# Values estimated by a neural network for possibly hypothetical materials (not calculations)

With ML-r²SCAN, we obtain for Fe1 Rh2 V1 (Pbcm) a ħω_p,min of 3.58 eV.

With ML-r²SCAN, we obtain for Cr2 Mg1 Ni4 Ta2 Zn2 (P-31m) a ħω_p (intraband, unscreened) of 2.27 eV.